Surrogate-model predictions for materials that may not exist (not calculations).

Task: estimate the ML-hybrid DFT (HSE06) result for a (20-3)-oriented CdPb2O2Br2 surface (C2/m, No. 12) (from the bulk band edges).
Answer: E_vac − E_VBM 6.5 eV

Task: estimate the ML-hybrid DFT (HSE06) result for a (100)-oriented NH4LiBeF4 surface (Pna2_1, No. 33) (from the bulk band edges).
Answer: E_vac − E_VBM 9.6 eV

Q: What does ML-DFT (r2SCAN) give for a (010)-oriented PbSn3O5 surface (P-1, No. 2) (from the bulk band edges)?
A: The E_vac − E_VBM is 4.8 eV.

Task: estimate the ML-r2SCAN+U result for a (100)-oriented VMnBaSe2O9 surface (Pc, No. 7) (from the bulk band edges).
Answer: E_vac − E_VBM 6.2 eV

Q: What does ML-r2SCAN+rVV10 give for a (0001)-oriented Mg2BaP2 surface (P-3m1, No. 164) (from the bulk band edges)?
A: The E_vac − E_VBM is 4.0 eV.

Task: estimate the ML-hybrid DFT (HSE06) result for the (100) surface of FrAgS (Cmcm) (from the bulk band edges).
Answer: E_vac − E_VBM 4.6 eV

Q: What does ML-r2SCAN+U give for a (110)-oriented MoRb3F8 surface (Pnnm, No. 58) (from the bulk band edges)?
A: The E_vac − E_VBM is 5.5 eV.

Q: What does ML-DFT (r2SCAN) give for a (011)-oriented TmRbP4O12 surface (P2_1/c, No. 14) (from the bulk band edges) (remark: 4f levels left out)?
A: The E_vac − E_VBM is 7.9 eV.

Q: What does ML-hybrid DFT (HSE06) give for a (001)-oriented YSbO3 surface (P2_1/c, No. 14) (from the bulk band edges)?
A: The E_vac − E_VBM is 5.6 eV.

Q: What does ML-hybrid DFT (HSE06) give for a (110)-oriented Cr3CdS4 surface (Pmn2_1, No. 31) (from the bulk band edges)?
A: The E_vac − E_VBM is 5.6 eV.

Task: estimate the ML-DFT (r2SCAN) result for the (111) surface of La2CdO4 (C2/m) (from the bulk band edges).
Answer: E_vac − E_VBM 5.2 eV

Task: estimate the ML-DFT (r2SCAN) result for the (11-20) surface of Ga3O3N (R-3m) (from the bulk band edges).
Answer: E_vac − E_VBM 6.5 eV

Task: estimate the ML-DFT (r2SCAN) result for a (100)-oriented BeCdO2 surface (P4_12_12, No. 92) (from the bulk band edges).
Answer: E_vac − E_VBM 6.1 eV

Task: estimate the ML-DFT (r2SCAN) result for a (10-2)-oriented ZrSrGeO5 surface (P-1, No. 2) (from the bulk band edges).
Answer: E_vac − E_VBM 7.2 eV

Q: What does ML-hybrid DFT (HSE06) give for the (112) surface of CaMgTe2 (P-4m2) (from the bulk band edges)?
A: The E_vac − E_VBM is 6.0 eV.

Task: estimate the ML-hybrid DFT (HSE06) result for a (112)-oriented MgK2B4N4H20 surface (I4_1/a, No. 88) (from the bulk band edges).
Answer: E_vac − E_VBM 7.0 eV

Task: estimate the ML-hybrid DFT (HSE06) result for a (021)-oriented AlAsTe surface (Pnma, No. 62) (from the bulk band edges).
Answer: E_vac − E_VBM 5.3 eV

Task: estimate the ML-r2SCAN+U result for a (001)-oriented AlBO3 surface (C2/c, No. 15) (from the bulk band edges).
Answer: E_vac − E_VBM 8.1 eV

Task: estimate the ML-DFT (r2SCAN) result for a (210)-oriented olivine ZnLi2Br4 surface (from the bulk band edges).
Answer: E_vac − E_VBM 7.4 eV

Task: estimate the ML-hybrid DFT (HSE06) result for the (121) surface of TlWSbO6 (Ima2) (from the bulk band edges).
Answer: E_vac − E_VBM 8.0 eV

Task: estimate the ML-hybrid DFT (HSE06) result for a (001)-oriented NbTi2NiN5 surface (P2_1, No. 4) (from the bulk band edges).
Answer: E_vac − E_VBM 6.0 eV

Task: estimate the ML-DFT (r2SCAN) result for a (001)-oriented SrSiO3 surface (C2/c, No. 15) (from the bulk band edges).
Answer: E_vac − E_VBM 6.5 eV

Q: What does ML-hybrid DFT (HSE06) give for the (01-1) surface of Ca2PdV2O8 (P-1) (from the bulk band edges)?
A: The E_vac − E_VBM is 7.3 eV.

Q: What does ML-DFT (r2SCAN) give for a (100)-oriented CaBaTe2O8 surface (I-4m2, No. 119) (from the bulk band edges)?
A: The E_vac − E_VBM is 7.8 eV.